Estimated by a model fitted to DFT

crystal & method & ideal work of separation (W$_{sep}$) [J/m2] \\
\hline
K (100) with a ScPd$_{3}$ (100) overlayer & ML-estimated r2SCAN+rVV10 & 1.36 \\
trigonal La$_{2}$O$_{3}$ (0001) with a CsAu (110) overlayer & ML-estimated r2SCAN+rVV10 & 0.46 \\